# Learned estimates of DFT results for materials that may not exist (not calculations)

## ScCoIn5 (space group R3m)
ML-DFT-r2SCAN results
modulus of elasticity in shear: 32.4 GPa